Approximate values: calculated results with some random noise added.

The metastable (1-/2-) level relative to the valence band maximum that approximate HSE06 assigns to a vacancy of O next to interstitial H in hexagonal La2O3 (P-3m1) is about 4.9 eV.
Using approximate r²SCAN, we find that the metastable (1-/2-) level relative to the valence band maximum for a defect pair of Al substituting for Zr and N substituting for O in m-ZrO2 is 1.46 eV.
Within approximate r²SCAN, the metastable (1-/2-) level relative to the valence band maximum for N on O's site next to a vacancy of O in HfSiO4 (I41/amd) comes to 6.15 eV.
Going by approximate HSE06, the metastable (0/1-) level relative to the valence band maximum for a defect pair of Ga substituting for Si and an interstitial H atom in α-quartz SiO2 (P3221, trigonal) should be 6.96 eV.
The approximate r²SCAN data give the metastable (1+/0) level relative to the valence band maximum for a defect pair of P substituting for Si and a vacant Hf site in hafnon (HfSiO4) (remark: the host may rearrange around P_Si–v_Hf(+1); P_Si–v_Hf can rearrange into a lower defect) as 0.7 eV.
The metastable (0/1-) level relative to the valence band maximum that approximate HSE06 assigns to a defect pair of Ge substituting for Zr and interstitial O in monoclinic ZrO2 (P21/c, monoclinic) is about 3.93 eV.
The table lists the approximate PBE0 metastable (2-/3-) level relative to the valence band maximum for P substituting for Si in sinoite (Si2N2O) (remark: some electrons of P_Si(-3) may be the host's own) as about 6.1 eV.
Approximate r²SCAN predicts the metastable (1+/0) level relative to the valence band maximum for a defect pair of Cl substituting for O and Si substituting for Al in α-Al2O3 (R-3c, rhombohedral) to be about 4.98 eV.
The approximate r²SCAN data give the metastable (1+/0) level relative to the valence band maximum for Si on Sc's site next to Si on Sc's site in cubic Sc2O3 (Ia-3) as 4.0 eV.
For Sr on La's site next to a vacancy of O in hexagonal La2O3 (P-3m1), the approximate HSE06 metastable (1-/2-) level relative to the valence band maximum is 4.71 eV.
With approximate HSE06, the metastable (2+/1+) level relative to the valence band maximum for a defect pair of Cl substituting for Te and a vacant Te site in zinc-blende CdTe (F-43m, cubic) (remark: the host may rearrange around Cl_Te–v_Te(+1)) is 0.17 eV.
